Machine-learned estimates follow: all values approximate what the named method would give, and none is a calculation or measurement. Some random noise has been added.

The binding energy (separated minus paired, all defects neutral) that surrogate HSE06 assigns to one Cu atom in place of a host Si atom adjacent to S occupying one Si site in Si (Fd-3m) is about 2.4 eV.
For Na at a site normally held by Si with Pd substituting for Si as its nearest neighbour in Si (Fd-3m), the neutral-pair binding energy at the surrogate HSE06 level of theory is 1.9 eV.
Question: For the dopant-decorated vacancy AlN3V in germanium, what is the total binding energy (fully separated minus clustered, neutral charge states throughout) in surrogate HSE06? Answer: 5.4 eV.
The surrogate HSE06 result for the binding energy (cost of moving the two defects far apart, all species neutral) of the N interstitial as a nearest neighbour of a single Zr interstitial in SiGe is 2.5 eV.
Here the total neutral-cluster binding energy for the dopant-decorated vacancy N2Sn2V in germanium is given by surrogate HSE06 as 4.50 eV.
[surrogate HSE06] The binding energy for a pair of adjacent defects in Ge comprising interstitial Na and the Zr_Ge substitutional defect (remark: all defects neutral) is 0.69 eV.
For the O_i defect attached to a single Te4V defect in silicon, the attachment energy (one extra neutral interstitial joining a neutral cluster, positive if bound) at the surrogate HSE06 level of theory is about 1.17 eV.
For a system consisting of B at a site normally held by Si in the first coordination shell of an extra Co atom between lattice sites in SiGe, ordered as zinc blende (the real alloy is random), the surrogate HSE06 neutral complex binding energy is 0.6 eV.
If surrogate HSE06 is used for the H interstitial paired with substitutional Sr at nearest-neighbour distance in silicon, the resulting neutral-pair binding energy (positive when the pair is more stable than its separate neutral parts) is 2.5 eV.
Density functional theory with surrogate HSE06 puts the binding energy (cost of moving the two defects far apart, all species neutral) for the 1NN complex of Cr on the Si sublattice with the Ag_Si substitutional defect in SiGe, ordered as zinc blende (the real alloy is random) at about 0.5 eV.
Method: surrogate HSE06; property: pair stabilization energy (energy saved by combining two neutral defects into a neutral complex); structure: substitutional Li next to Se substituting for Ge in Ge (Fd-3m); value: 2.7 eV.
Here the pair binding energy (neutral charge states, negative if unbound) for Ag substituting for Si in the first coordination shell of the F_i defect in SiGe (F-43m) is given by surrogate HSE06 as about 0.7 eV.
Applied to a complex of one vacancy and one Te and one In on adjoining lattice sites in Si (remark: all defects neutral), surrogate HSE06 gives the total cluster binding energy as 4.8 eV.
